Estimated by a model fitted to DFT

crystal & functional & remark & work of separation [J/m²] \\
\hline
I4$_1$md NbP(101)/Pmmn Ag$_3$Sn(100) stack & estimated r²SCAN+rVV10 & - & 2.1 \\
Fm$\bar{3}$m SrF$_2$(110)/Fm$\bar{3}$m AgBr(110) stack & estimated r²SCAN+rVV10 & - & 0.5 \\
Immm Li$_2$PdO$_2$(011)/R$\bar{3}$m CuGaO$_2$(11$\bar{2}$0) stack & estimated r²SCAN+rVV10 & - & 1.5 \\
Fm$\bar{3}$m Ag(110)/I$\bar{4}$2d AgGaTe$_2$(110) stack & estimated r²SCAN+rVV10 & this method failed a lab check: work of separation & 1 \\